Surrogate-model predictions for known or invented materials (not first-principles results):

Formula & Symmetry & Case & Functional & Remark & Result \\
\hline
TiS2 & Pbca & Al on Ti's site & ML-r2SCAN with HSE06 band edges & further charges may be stable & E(0/-1) - E_VBM 0.03 eV \\
InAs₀.₈₇₅Sb₀.₁₂₅/GaAs₀.₀₆₂₅Sb₀.₉₃₇₅ heterostructure (substrate: In₀.₃₇₅Ga₀.₆₂₅Sb(001)) & - & - & ML-HSE06 + SOC & this method failed a lab check & valence band offset (first layer relative to the second layer) -0.41 eV \\
a-As₀.₁₈Te₀.₅₁Se₀.₃₁ & - & - & ML-r²SCAN & a learned potential made the glass & static k value 24.0 \\
CuPd(110) on MgF2(100) (rutile structure) & - & - & ML-r2SCAN+rVV10 with HSE06 band edges & - & Schottky barrier to the conduction band 2.96 eV \\
a-In₀.₃₆Sn₀.₃₄Zr₀.₃O₁.₈₂ & - & - & ML-r2SCAN+rVV10 & a learned potential made the glass & formation energy -2.36 eV/atom \\
Rb₄Na₄Li₄Se₃S₃ & Pnma, No. 62 & native rubidium interstitial (Rbᵢ), in the growth that favours it most & ML-r2SCAN with HSE06 band edges & further charges may be stable & defect formation enthalpy with the Fermi energy at midgap 1.22 eV \\
CuZn2GaSe4 & Cm & - & ML-r2SCAN+rVV10 & - & elastic shear modulus 28.1 GPa \\
Ba2HfSe4 & P42/ncm & - & ML-r²SCAN & - & r2SCAN electronic dielectric constant 6.73 \\
amorphous Ni67P23Te10 oxide & - & - & ML-r²SCAN & a learned potential made the glass & static k value 9.9 \\
Hf₂RhIrAs₂ & Pm, No. 6 & ruthenium atom occupying an arsenic lattice site (RuAs), in the growth that favours it most & ML-r2SCAN with HSE06 band edges & further charges may be stable & defect formation enthalpy with the Fermi energy at midgap 2.99 eV \\
Sr₃Cr₈Mo₄O₃₆ & Cmce, No. 64 & - & ML-r2SCAN+U & - & predicted E_g 0.78 eV \\
Mn5P & Cmmm & (150) surface & ML-RPBE & - & *CO adsorption energy ΔE from RPBE -1.63 eV \\
Cu₂Mg₇S₈ & P3̄m1, No. 164 & - & ML-r²SCAN & - & r2SCAN electronic dielectric constant 5.52 \\
a-SiO₂/a-HfO₂ (oxide layer: 75% Ga + 25% Sr) & - & - & ML-r²SCAN & a learned potential made the glass; this method failed a lab check; the HfO2 is largely crystalline & gate threshold voltage shift -0.316 V \\
Y₃Ru₂Ir & P4/mmm, No. 123 & - & ML-r²SCAN & - & Drude plasma energy ħΩ_p 6.03 eV \\
ScSbO₄ & P2/c, No. 13 & - & ML-r2SCANh & - & electronic dielectric constant 3.96 \\